Machine-learning estimates, not calculations

4H-SiC (P63mc), Cl on C's site next to N on C's site | ML-hybrid DFT (HSE06) (remark: shallow levels aren't counted) | transition level below conduction band (+1/0): 0.84 eV
alpha-Al<sub>2</sub>O<sub>3</sub> (#167), P at the O position neighboring Ti at the Al position | ML-predicted hybrid DFT (HSE06) (remark: shallow levels aren't counted) | transition level below conduction band (0/-1): 2.92 eV
hexagonal GaN, Ca at the Ga position neighboring Na at the Ga position | estimated hybrid DFT (HSE06) | binding energy (positive if they attract) (between neutral defects): 0.93 eV
beta-Ga2O3 (C2/m), Nb on Ga's site next to interstitial Co | surrogate hybrid DFT (HSE06) (remark: shallow levels aren't counted) | transition level above valence band (+2/+1): 3.03 eV
HfZrO4 (Pc), As on Hf's site next to Sc on Hf's site, an ordered alloy | ML-hybrid DFT (HSE06) | binding energy (positive if they attract) (As_Hf(+1) + Sc_Hf(0) → As_Hf–Sc_Hf(+1)): 0.24 eV
molybdenite (MoS<sub>2</sub>) (#194), B at the Mo position neighboring Ta at the Mo position | surrogate hybrid DFT (HSE06) (remark: shallow levels aren't counted) | transition level below conduction band (-2/-3): 0.35 eV
monoclinic ZrO2 (P21/c), Ba on Zr's site next to Hf on Zr's site | ML-predicted hybrid DFT (HSE06) | binding energy (positive if they attract) (between neutral defects): 0.04 eV
o-HfO<sub>2</sub> (#29), Cr at an interstitial site neighboring Li at an interstitial site | surrogate hybrid DFT (HSE06) (remark: shallow levels aren't counted) | transition level above valence band (-1/-3): 5.69 eV
α-quartz SiO<sub>2</sub> (#154), Ga at the Si position neighboring Cr at an interstitial site | estimated hybrid DFT (HSE06) | binding energy (positive if they attract) (Fermi level at the conduction band's bottom): -0.08 eV
BAs (F-43m), Mn migration by the interstitial mechanism, zinc-blende, charge +2 | estimated DFT (r2SCAN) | migration barrier: 1.95 eV
cubic In<sub>2</sub>O<sub>3</sub>, Ti at the In position neighboring W at the In position | estimated hybrid DFT (HSE06) | binding energy (positive if they attract) (Ti_In(+1) + W_In(+3) + e⁻ → Ti_In–W_In(+3)): -0.51 eV